Cs2SrO2 (space group Ibam) | ML-DD-RSH-CAM | predicted energy gap: 4.68 eV
P63/mmc SrAgP(10-10) on P63mc ZnO(0001)B, fit 2 | ML-r2SCAN+rVV10 with HSE06 band edges | E$_{v}$(film) - E$_{v}$(substrate): 2.51 eV
Al$_{2}$O$_{3}$/TiO$_{2}$/La$_{2}$O$_{3}$-doped GeO$_{2}$ glass (10.2 mol% Al$_{2}$O$_{3}$, 7.9 mol% TiO$_{2}$ and 2.8 mol% La$_{2}$O$_{3}$) | ML-HSE06 (remark: a learned potential made the glass) | predicted E$_{g}$ including tail states: 4.75 eV
B$_{0.87}$Bi$_{0.13}$O$_{1.5}$ glass | ML-r2SCAN+rVV10 (remark: a learned potential made the glass) | Young's modulus E: 37.4 GPa